Estimated by a model fitted to DFT

Within ML-r2SCAN+rVV10, Cmcm YGe3(010) on Pnma Nb2C(100) is found to have a work of separation (WoS) of 3.28 J/m². Within ML-r2SCAN+rVV10, Pb(100) grown on AlAs(100) (remark: this method failed a lab check: work of separation) is found to have a work of separation (WoS) of 0.91 J/m². AgInSe₂(101) grown on RbCl(110) was studied in ML-r2SCAN+rVV10, where its work of separation (WoS) equals 0.39 J/m². Within ML-r2SCAN+rVV10, P-6m2 ZrTe(11-20) on Fm-3m Co2MnSi(110) is found to have a work of separation (WoS) of 2.31 J/m². Within ML-r2SCAN+rVV10, PrH₂(111) grown on ScPt₃(100) is found to have a work of separation (WoS) of 3.17 J/m². TiC(100) grown on YNi₂(100) was studied in ML-r2SCAN+rVV10, where its work of separation (WoS) equals 3.12 J/m². Cmcm YGe(010) on R-3m NaHF2(01-12) was studied in ML-r2SCAN+rVV10 (remark: this method failed a lab check: work of separation), where its work of separation (WoS) equals 0.62 J/m². Pnma MoO3(100) on R-3m SrCN2(01-12) was studied in ML-r2SCAN+rVV10, where its work of separation (WoS) equals 0.53 J/m². Within ML-r2SCAN+rVV10, Zr₃Si(110) grown on ScPt₃(110) is found to have a work of separation (WoS) of 5.47 J/m². Within ML-r2SCAN+rVV10, NbIr₃(110) grown on NiAl(110) is found to have a work of separation (WoS) of 4.99 J/m². P21212 Pd7Se4(100) on Pm-3m RuAl(100) was studied in ML-r2SCAN+rVV10, where its work of separation (WoS) equals 3.6 J/m². I41md TaP(101) on Pnma NiSi(111) was studied in ML-r2SCAN+rVV10, where its work of separation (WoS) equals 3.84 J/m². V₂AlC(101̄0) grown on TaAs₂(101̄) was studied in ML-r2SCAN+rVV10, where its work of separation (WoS) equals 1.38 J/m². Within ML-r2SCAN+rVV10, Nb₂Se(001) grown on NiGe(001) is found to have a work of separation (WoS) of 1.32 J/m². Within ML-r2SCAN+rVV10, V(110) deposited on NiGe(111) (MnP structure) (remark: this method has passed no lab check, and failed one on pairs that react) is found to have an interfacial cleavage energy of 4.03 J/m². I4/mmm WSi2(101) on I4/mcm Co2B(101) was studied in ML-r2SCAN+rVV10, where its work of separation (WoS) equals 4.02 J/m².